Rough figures, taken from calculations and perturbed at random.

With approximate HSE06 hybrid DFT, the binding energy (positive if they attract) (between neutral defects) for Hf on Al's site next to interstitial H in wurtzite AlN (P63mc) is about 4.30 eV.
Going by approximate HSE06 hybrid DFT, the binding energy (positive if they attract) (between neutral defects) for interstitial H paired with substitutional Na on the Cu site (H(i)–Na(Cu)) in Cu2O (Pn-3m, #224) should be about -0.2 eV.
Result for Bi on Si's site next to C on Si's site in diamond cubic Si (Fd-3m), approximate HSE06 hybrid DFT level, binding energy (positive if they attract) (between neutral defects): about 0.49 eV.
Q: What is the approximate HSE06 hybrid DFT binding energy (positive if they attract) (between neutral defects) for an O monovacancy paired with substitutional Sr on the Zr site (V(O)–Sr(Zr)) in baddeleyite (ZrO2) (remark: the host may rearrange around Sr_Zr(0))? A: about 6.8 eV.
As for substitutional Se on the As site paired with substitutional B on the Ga site (Se(As)–B(Ga)) in GaAs, the binding energy (positive if they attract) (between neutral defects) with approximate HSE06 hybrid DFT comes out at about 0.20 eV.
For a vacancy paired with a P substitutional (V(C)–P(C)) in cubic diamond (C), the approximate HSE06 hybrid DFT binding energy (positive if they attract) (between neutral defects) is 8.51 eV.
According to approximate HSE06 hybrid DFT, the binding energy (positive if they attract) (between neutral defects) for substitutional N on the S site paired with substitutional N on the S site (N(S)–N(S)) in 2H-WS2 equals 0.1 eV.
Method: approximate HSE06 hybrid DFT; property: binding energy (positive if they attract) (between neutral defects); structure: As on Ge's site next to Ga on Ge's site in diamond-cubic Ge (Fd-3m); value: about 1.40 eV.
Method: approximate HSE06 hybrid DFT; property: binding energy (positive if they attract) (between neutral defects); structure: substitutional Y on the Zr site paired with substitutional Ga on the Zr site (Y(Zr)–Ga(Zr)) in monoclinic ZrO2 (P2_1/c, #14) (remark: the host may rearrange around Ga_Zr–Y_Zr(0)); value: about 2.0 eV.
The short answer is that the approximate HSE06 hybrid DFT binding energy (positive if they attract) (between neutral defects) for a S monovacancy paired with a Mo monovacancy (V(S)–V(Mo)) in molybdenite (MoS2) (P6_3/mmc, #194) is about 1.95 eV.
Turning to Mg on Ga's site next to S on N's site in wurtzite GaN (P63mc), the approximate HSE06 hybrid DFT binding energy (positive if they attract) (between neutral defects) amounts to about 3.45 eV.
The binding energy (positive if they attract) (between neutral defects) obtained with approximate HSE06 hybrid DFT for F on O's site next to N on O's site in monoclinic ZrO2 (P21/c) is 3.34 eV.
In the approximate HSE06 hybrid DFT description of an O monovacancy paired with substitutional N on the O site (V(O)–N(O)) in HfSiO4 (I4_1/amd, #141), the binding energy (positive if they attract) (between neutral defects) is about 1.37 eV.
Within approximate HSE06 hybrid DFT, the binding energy (positive if they attract) (between neutral defects) for La on Hf's site next to Mg on Hf's site in HfZrO4 (Pc, an ordered alloy) (remark: the host may rearrange around Mg_Hf(0)) comes to about 2.05 eV.
For Cl on O's site next to Na on Cu's site in Cu2O (Pn-3m), the binding energy (positive if they attract) (between neutral defects) at the approximate HSE06 hybrid DFT level of theory is about 0.47 eV.
